Surrogate-model predictions

According to ML-predicted r2SCAN+rVV10, PdGa(110)/Ti(10-10) has a work of separation of 3.83 J/m^2.
According to ML-predicted r2SCAN+rVV10, WB2(0001)/GaAs(111)B (remark: this method failed a lab check: work of separation) has a work of separation of 3.51 J/m^2.
According to ML-predicted r2SCAN+rVV10, ZrCoBi(110)/Te(10-10) has a work of separation of 1.62 J/m^2.
According to ML-predicted r2SCAN+rVV10, I4/mmm SrGa4(103) on C2/m Ni3Sn4(001) has a work of separation of 1.56 J/m^2.
According to ML-predicted r2SCAN+rVV10, Cmcm NbB(001) on I4/mmm Ba3In2O6(001) (remark: this method failed a lab check: work of separation) has a work of separation of 2.18 J/m^2.
According to ML-predicted r2SCAN+rVV10, Ta2AlC(0001)/LaSe(100) has a work of separation of 2.07 J/m^2.
At the ML-predicted r2SCAN+rVV10 level, Cmcm CaTi2O4(001) on Fm-3m KBr(100) (remark: this method failed a lab check: work of separation) shows a work of separation of 0.8 J/m^2.
According to ML-predicted r2SCAN+rVV10, P4/nmm LaSF(101) on C2/c NdB3O6(10-1) has a work of separation of 0.68 J/m^2.
According to ML-predicted r2SCAN+rVV10, Fm-3m Al(111) on R-3c InF3(10-14) (remark: this method failed a lab check: work of separation) has a work of separation of 1.58 J/m^2.
At the ML-predicted r2SCAN+rVV10 level, Im-3m Li(110) on Pm-3m HoTl(100) shows a work of separation of 1.7 J/m^2.
According to ML-predicted r2SCAN+rVV10, Fm-3m LaS(100) on P4/nmm LaOF(001) (remark: this method failed a lab check: work of separation) has a work of separation of 1.49 J/m^2.
At the ML-predicted r2SCAN+rVV10 level, Cu6Sn5(001)/Co2Si(101) shows a work of separation of 3.04 J/m^2.
At the ML-predicted r2SCAN+rVV10 level, Ag2F(01-11)/HfC(100) shows a work of separation of 1.86 J/m^2.
According to ML-predicted r2SCAN+rVV10, RbTmO2(10-11)/PrScO3(100) has a work of separation of 1.25 J/m^2.
According to ML-predicted r2SCAN+rVV10, Pm-3m NbO(110) on Fm-3m Co2MnSn(110) has a work of separation of 2.88 J/m^2.
According to ML-predicted r2SCAN+rVV10, SrRuO3(010)/t-HfO2(001) (remark: this method failed a lab check: work of separation) has a work of separation of 1.26 J/m^2.
According to ML-predicted r2SCAN+rVV10, BaMg2Bi2(0001)/Cr2O3(0001) has a work of separation of 2.51 J/m^2.
At the ML-predicted r2SCAN+rVV10 level, Hf(10-10)/ZrIr3(100) shows a work of separation of 6.01 J/m^2.
According to ML-predicted r2SCAN+rVV10, P-6m2 MoP(10-10) on F-43m GaAs(110) (remark: this method failed a lab check: work of separation) has a work of separation of 1.11 J/m^2.
According to ML-predicted r2SCAN+rVV10, Ca(001) on Sc2O3(110) (bixbyite structure) (remark: this method failed a lab check: a work of adhesion's change between two substrates) has a work of separation of 1.2 J/m^2.
According to ML-predicted r2SCAN+rVV10, Ti5Si4(100)/CaZn2P2(0001) (remark: this method failed a lab check: work of separation) has a work of separation of 2.21 J/m^2.
According to ML-predicted r2SCAN+rVV10, P63/mmc Ho(10-10) on P4/mmm BaNb4O6(001) has a work of separation of 2.57 J/m^2.
According to ML-predicted r2SCAN+rVV10, MnPt(001)/hexagonal Co(10-11) has a work of separation of 4.44 J/m^2.
At the ML-predicted r2SCAN+rVV10 level, P42/mnm MoO2(100) on I4/mcm BaTe2(112) (remark: this method failed a lab check: work of separation) shows a work of separation of 0.6 J/m^2.